Surrogate-model predictions

1. HfO2 in Pca21, Te_O-V_O pair: ML-estimated HSE06 binding energy with the Fermi level at the host's own trapped hole's level -1.27 eV
2. 4H-SiC, Ti at a Si site beside Ba substituting for Si: estimated HSE06 binding energy with pair and constituents neutral 0.46 eV